Estimates from a network trained on simulations for real and hypothetical materials (not simulated directly):

non-crystalline indium-zirconium-germanium-sulfur (19 at.% In, 19 at.% Zr, 45 at.% Ge and 17 at.% S) was studied in ML-r2SCAN+rVV10 (remark: a learned potential made the glass), where its Young's modulus equals 66 GPa.
Within ML-r2SCAN+rVV10, amorphous La89Si11 oxynitride with 32% N (remark: a learned potential made the glass) is found to have a Young's modulus of 75 GPa.
Within ML-r2SCAN+rVV10, amorphous Zr47Ca30La23 oxide (remark: a learned potential made the glass) is found to have a Young's modulus of 99 GPa.
AlBOx glass (Al:B = 52:48) was studied in ML-r2SCAN+rVV10 (remark: a learned potential made the glass), where its Young's modulus equals 91 GPa.